Output of a DFT surrogate:

| compound | functional | remark | valence offset (film less substrate) [eV] |
|---|---|---|---|
| PrNbO₄(110)/Cu₃AsS₄(110) | ML-r²SCAN+rVV10 with HSE06 band edges | 4f levels left out | -1.78 |
| NaBr(100)/Ba₂NF(01-12), lattice match 2 | ML-r²SCAN+rVV10 with HSE06 band edges | - | -3.72 |
| Bi₄Si₃O₁₂(110)/Ge₃N₄(10-10) | ML-r²SCAN+rVV10 with HSE06 band edges | - | -1.00 |
| Pnma YF3(101) on Ibam SiS2(100) | ML-r²SCAN+rVV10 with HSE06 band edges | - | -3.99 |
| NiSi₃P₄(101)/NaInS₂(10-14) | ML-r²SCAN+rVV10 with HSE06 band edges | - | 1.82 |
| AlN(10-10)/Ba₂In₂O₅(100) | ML-r²SCAN+rVV10 with HSE06 band edges | - | -1.03 |
| LuPO₄(110)/Pb₂ZrTiO₆(110) [perovskite (100)] | ML-r²SCAN+rVV10 with HSE06 band edges | - | -1.83 |
| BaSiO₃(001)/Ge(100) | ML-r²SCAN+rVV10 with HSE06 band edges | - | -4.24 |
| P63mc CdBr2(0001) [4H polytype] on C2/c SrAl4O7(110), fit 2 | ML-r²SCAN+rVV10 with HSE06 band edges | - | -1.34 |
| SrGd₂O₄(001)/SrMg₂Bi₂(0001) | ML-r²SCAN+rVV10 with HSE06 band edges | 4f levels left out | -3.77 |
| FeSe₂(010)/CaMg₂Sb₂(0001) | ML-r²SCAN+rVV10 with HSE06 band edges | - | -0.44 |
| C2/c Ta2O5(100) on I-42m Cu2CdGeTe4(110) | ML-r²SCAN+rVV10 with HSE06 band edges | - | -3.65 |
| KLaS₂(10-14)/cubic SrZrO₃(110) | ML-r²SCAN+rVV10 with HSE06 band edges | - | 1.42 |
| rhombohedral LaAlO₃(01-12)/CdCN₂(01-12) | ML-r²SCAN+rVV10 with HSE06 band edges | - | -0.65 |
| Fm-3m BaF2(110) on Cmc21 Bi2SiO5(100) | ML-r²SCAN+rVV10 with HSE06 band edges | - | -2.30 |
| TiS₃(001)/Si(110), lattice match 2 | ML-r²SCAN+rVV10 with HSE06 band edges | - | 0.10 |
| CuAlTe₂(001)/Na₃OCl(110) | ML-r²SCAN+rVV10 with HSE06 band edges | - | -0.17 |
| Cs₂GeF₆(111)/hexagonal MoTe₂(0001) | ML-r²SCAN+rVV10 with HSE06 band edges | - | -4.75 |
| KN₃(100)/cubic CdSe(110) | ML-r²SCAN+rVV10 with HSE06 band edges | - | -1.10 |
| CdCl₂(0001)/KBr(100), lattice match 2 | ML-r²SCAN+rVV10 with HSE06 band edges | - | -2.21 |
| I41/amd ZrSiO4(100) on I4/mmm Ba2PbO4(110) | ML-r²SCAN+rVV10 with HSE06 band edges | - | -1.03 |
| CaMoO₄(001)/Sr₂Si(100) | ML-r²SCAN+rVV10 with HSE06 band edges | - | -4.53 |
| Li₂S(111)/RbSmS₂(0001), lattice match 2 | ML-r²SCAN+rVV10 with HSE06 band edges | 4f levels left out | -1.92 |
| AlF₃(01-12)/ZnFe₂O₄(100) | ML-r²SCAN+rVV10 with HSE06 band edges | - | -3.55 |